Within ML-r2SCAN, CrCa3N4 [Pnma] is found to have a ΔEf of -1.13 eV per atom.

Within ML-DD-RSH-CAM, the Pd_Al defect in 3C-AlN (remark: further charges may be stable) is found to have a (+1/0) charge transition level above the VBM of 2.04 eV.

SnCuBaSe3 [P21/m] was studied in ML-r2SCAN+rVV10, where its bulk modulus equals 42.6 GPa.

Within ML-r2SCAN, PtAl2Sb [P4/mmm] is found to have a bulk modulus of 96 GPa.

TaAl2Sr3O9 [P-3m1] was studied in ML-r2SCAN, where its bulk modulus equals 180 GPa.

the crystalline PdZn/amorphous SiO2 interface was studied in ML-r2SCAN (remark: a learned potential made the glass), where its unrelaxed interfacial separation energy per unit area equals 0.23 J/m².

a Pt(001) coating on C(110) (diamond structure) was studied in ML-r2SCAN+rVV10 with HSE06 band edges, where its φBn equals 3.99 eV.

Within ML-r2SCAN+rVV10, VNaCsS3 [C2/m] is found to have a hole effective mass mp* of 7.0 m_0.

TaV2C [P4/nmm] was studied in ML-r2SCAN, where its ΔEf equals -0.43 eV per atom.

Within ML-r2SCAN, the Ir3Sn/amorphous Al2O3 interface (remark: a learned potential made the glass; this method failed a lab check) is found to have a WF_eff of 4.67 eV.

Cs2CuTaO4 [Fddd] was studied in ML-HSEsol, where its static dielectric constant equals 7.7.

Within ML-r2SCAN, Zn3Mg4O7 [C2/m] is found to have a r2SCAN electronic dielectric constant of 3.62.

Within ML-r2SCAN, a (001)-oriented surface of Fe16TiLa3Ge4 [P4/mmm] is found to have a WF of 2.45 eV.

Within ML-r2SCAN+D3, amorphous Ge40Se52Te8 (remark: a learned potential made the glass) is found to have an estimated band gap excluding tail states of 1.45 eV.

Within ML-r2SCAN, quasi-harmonic to first order, RbTiPo2 [C2/c] is found to have a direction-averaged linear expansion coefficient αL(300 K) computed with the r2SCAN functional of 23.8 ppm/K.

Within ML-HSE06 + spin-orbit coupling, the Al0.1875Ga0.8125As/In0.625Ga0.375P interface, pseudomorphic on GaAs(001) (remark: this method failed a lab check) is found to have a conduction band discontinuity ΔEc (positive if higher in In0.625Ga0.375P) of -0.10 eV.

Within ML-r2SCAN, a (0001)-oriented surface of ScYO3 [P63/mmc] is found to have an E_vac − E_VBM of 6.09 eV.

Within ML-r2SCAN, Rh3Pd12Nb [P4/mmm] is found to have an intraband plasma frequency of 3.65 eV.

Within ML-RPBE, a (110)-oriented surface of ZrScC2 [P4/mmm] is found to have a ΔE_H (RPBE) of -1.33 eV.

the Al0.9375Ga0.0625P0.0625Sb0.9375/Hg0.375Mg0.625S interface, pseudomorphic on AlAs0.55Sb0.45(001) was studied in ML-HSE06 + spin-orbit coupling (remark: this method failed a lab check), where its valence band discontinuity ΔEv (positive if higher in Al0.9375Ga0.0625P0.0625Sb0.9375) equals 1.83 eV.

Within ML-HSE06 + spin-orbit coupling, the In0.5625Al0.1875Ga0.25As/MgSe0.9375Te0.0625 interface, pseudomorphic on InP(001) (remark: this method failed a lab check) is found to have a conduction band discontinuity ΔEc (positive if higher in MgSe0.9375Te0.0625) of 0.83 eV.

Within ML-r2SCAN+rVV10, melt-quenched amorphous silicon-tellurium-selenium (6 at.% Si, 56 at.% Te and 38 at.% Se) (remark: a learned potential made the glass) is found to have a Young's modulus of 16.7 GPa.

Within ML-r2SCAN with HSE06's shift, melt-quenched amorphous indium-arsenic-tellurium (12 at.% In, 49 at.% As and 39 at.% Te) (remark: a learned potential made the glass; this method failed a lab check) is found to have an estimated Tauc band gap of 0.71 eV.

RbBF4 [Cm] was studied in ML-r2SCAN, where its bulk modulus equals 15.5 GPa.

Within ML-r2SCAN+rVV10, AgKRbCl3 [P21/m] is found to have an estimated VBM–CBM gap of 3.10 eV.

Within ML-r2SCAN, W7MoTl16O32 [Pnma] (remark: without LO-TO splitting) is found to have a maximum zone-center phonon frequency (no LO-TO splitting) of 949 1/cm.

Within ML-HSE06 + spin-orbit coupling, the In0.625Al0.375As0.3125P0.6875/InAs0.125P0.875 interface, pseudomorphic on GaAs(001) (remark: this method failed a lab check) is found to have a valence band discontinuity ΔEv (positive if higher in In0.625Al0.375As0.3125P0.6875) of -0.18 eV.

Within ML-r2SCAN with hybrid band edges, amorphous Ti0.6La0.4Se1.1N0.47 on GaN (remark: a learned potential made the glass; this method failed a lab check) is found to have a conduction band discontinuity ΔEc (positive if higher in Ti0.6La0.4Se1.1N0.47) of 0.60 eV.

Within ML-r2SCAN+rVV10, a (0001)-oriented surface of ScOBr [R-3m] is found to have an E_vac − E_VBM of 7.25 eV.

Within ML-r2SCAN with HSE06's shift, amorphous Si23Zn7Se70 (remark: a learned potential made the glass; this method failed a lab check) is found to have an estimated Tauc band gap of 2.13 eV.

melt-quenched amorphous Zn-Si-W-La-O (cation ratio Zn:Si:W:La = 67:16:12:5) was studied in ML-r2SCAN+rVV10 (remark: a learned potential made the glass), where its Young's modulus equals 77 GPa.

Within ML-r2SCAN+U, NiLi3O3 [Pnnm] is found to have a bulk modulus of 84 GPa.